# ML estimates for real and hypothetical materials (not first-principles results)

formula; space group; system; functional; median heat-carrier lifetime [ps]
Sr5O4S; I4/mmm; at 300 K; ML-r2SCAN+rVV10; 11.2
BaGaAlS4; P4/nbm; at 300 K; ML-r2SCAN+rVV10; 10.3
SbAsN4; P2_1/m; at 300 K; ML-r2SCAN; 9.3
K2Li14Pb3S14; Immm; at 300 K; ML-r2SCAN; 5.5
Ra2Mg3O5; Cmmm; at 300 K; ML-r2SCAN; 5.7
W7Sb8Se14; P3; at 300 K; ML-r2SCAN; 49
La6NiSn2S14; P3; at 300 K; ML-r2SCAN; 12.0
SrIn2Te2Se2; Cccm; at 300 K; ML-r2SCAN+rVV10; 11.0
HfInCu2AsSe5; P-1; at 300 K; ML-r2SCAN; 10.0
ZnMnSeO6; P-1; at 300 K; ML-r2SCAN+U; 9.2
BaSr3Ni3O10; P21/c; at 300 K; ML-r2SCAN; 4.9
Ce2V2Cu2PbO8; C2/c; at 300 K; ML-r2SCAN+U; 3.78
Ba3In2AgGe4AsSe3; P2; at 300 K; ML-r2SCAN+rVV10; 9.0
BaIBr; P4/nmm; at 300 K; ML-r2SCAN+rVV10; 5.0
Na3InAs2; P2_1/c; at 300 K; ML-r2SCAN; 6.0
MgSeO4; Cmce; at 300 K; ML-r2SCAN; 7.0